Estimated by a model fitted to DFT

crystal & method & remark & work of separation [J/m²] \\
\hline
Cd(0001)/AlN(10$\bar{1}$0) interface & surrogate r2SCAN+rVV10 & this method failed its lab check & 1.2 \\
W(100) [Im$\bar{3}$m] on top of YH$_{2}$(111) [Fm$\bar{3}$m] & surrogate r2SCAN+rVV10 & - & 3.02 \\
Im-3m Li(110) on Pbam Pb3O4(100) & surrogate r2SCAN+rVV10 & this method failed a lab check: work of separation & 4.06 \\
Im-3m Na(100) on Pn-3m SiC2N4(100) & surrogate r2SCAN+rVV10 & this method failed a lab check: work of separation & 0.95 \\
Ca(111) [Fm$\bar{3}$m] on top of GaP(111)B [F$\bar{4}$3m] & surrogate r2SCAN+rVV10 & this method failed a lab check: work of separation & 2.43 \\
SrNbO$_{3}$(010) [Pnma] on top of ZnAs$_{2}$(100) [P2$_{1}$/c] & surrogate r2SCAN+rVV10 & this method failed a lab check: work of separation & 1.11 \\
cubic Ta₃Al₂C(100)/cubic cesium hexachloroplatinate (100) & surrogate r2SCAN+rVV10 & this method failed a lab check: work of separation & 0.72 \\
VH$_{2}$(110) [Fm$\bar{3}$m] on top of MgPdF$_{6}$(01$\bar{1}$2) [R$\bar{3}$] & surrogate r2SCAN+rVV10 & this method failed a lab check: work of separation & 3.5 \\
AgCuS(010) [Cmcm] on top of CuInSe$_{2}$(110) [I$\bar{4}$2d] & surrogate r2SCAN+rVV10 & - & 0.44 \\
P-3c1 Mg4Nb2O9(0001) on P63mc AlN(10-10) & surrogate r2SCAN+rVV10 & - & 1.97 \\
CuAlSe$_{2}$(101) [I$\bar{4}$2d] on top of SrN$_{6}$(113) [Fddd] & surrogate r2SCAN+rVV10 & - & 0.74 \\
SiO$_{2}$(10$\bar{1}$1) [P3$_{2}$21] on top of NaH(100) [Fm$\bar{3}$m] & surrogate r2SCAN+rVV10 & - & 2.06 \\
Im-3m Na(100) on Im-3m Fe(110) & surrogate r2SCAN+rVV10 & - & 1.4 \\
TiSi$_{2}$(010) [Cmcm] on top of SrMg(110) [Pm$\bar{3}$m] & surrogate r2SCAN+rVV10 & - & 2.19 \\
ScPt(110) [Pm$\bar{3}$m] on top of Nd$_{2}$O$_{2}$S(0001) [P$\bar{3}$m1] & surrogate r2SCAN+rVV10 & this method failed a lab check: work of separation & 1.46 \\
F-43m CdS(100) on Fm-3m SrF2(110) & surrogate r2SCAN+rVV10 & - & 0.68 \\
F-43m GaAs(100) on P63mc ZnS(10-10) & surrogate r2SCAN+rVV10 & - & 0.72 \\
PrMg(110) [Pm$\bar{3}$m] on top of WC(11$\bar{2}$0) [P$\bar{6}$m2] & surrogate r2SCAN+rVV10 & - & 3.14 \\
Fd-3m HfW2(100) on C2/m Hf2Te(001) & surrogate r2SCAN+rVV10 & - & 2.59 \\
AlP(110) [F$\bar{4}$3m] on top of SrSnO$_{3}$(001) [Pnma] & surrogate r2SCAN+rVV10 & - & 2.15 \\
La$_{10}$Si$_{8}$O$_{3}$(10$\bar{1}$0) [P6/mmm] on top of Hf(0001) [P6$_{3}$/mmc] & surrogate r2SCAN+rVV10 & - & 2.69 \\
TaN(11$\bar{2}$0) [P$\bar{6}$m2] on top of TiGa$_{3}$(112) [I4/mmm] & surrogate r2SCAN+rVV10 & - & 3.28 \\
Fm-3m KCl(100) on P-3m1 HfS2(0001) & surrogate r2SCAN+rVV10 & - & 0.23 \\
Ag(100) [Fm$\bar{3}$m] on top of RbI(100) [Fm$\bar{3}$m] & surrogate r2SCAN+rVV10 & this method failed a lab check: work of separation & 0.4 \\
Pb(111)/CaWO$_{4}$(001) interface & surrogate r2SCAN+rVV10 & this method failed a lab check: a work of adhesion's change between two substrates & 0.31 \\
HfMo$_{2}$(100) [Fd$\bar{3}$m] on top of NdMg$_{2}$(100) [Fd$\bar{3}$m] & surrogate r2SCAN+rVV10 & - & 3.11 \\
AlTi$_{4}$N$_{3}$(0001) [P6$_{3}$/mmc] on top of PrMg$_{2}$(111) [Fd$\bar{3}$m] & surrogate r2SCAN+rVV10 & - & 2.75 \\
ErSb(100) [Fm$\bar{3}$m] on top of Ni$_{3}$P(100) [I$\bar{4}$] & surrogate r2SCAN+rVV10 & - & 2.37 \\
Au(110) [Fm$\bar{3}$m] on top of SnF$_{3}$(110) [Fm$\bar{3}$m] & surrogate r2SCAN+rVV10 & this method failed a lab check: work of separation & 0.46 \\
Au(111) [Fm$\bar{3}$m] on top of LaBr$_{3}$(10$\bar{1}$0) [P6$_{3}$/m] & surrogate r2SCAN+rVV10 & this method failed a lab check: work of separation & 0.39 \\
Ga$_{2}$O$_{3}$(10$\bar{1}$1) [R$\bar{3}$c] on top of TeO$_{3}$(10$\bar{1}$1) [R$\bar{3}$c] & surrogate r2SCAN+rVV10 & - & 2.76 \\
Fm-3m Co2FeAl(100) on P63/mmc VP(10-10) & surrogate r2SCAN+rVV10 & - & 4.01 \\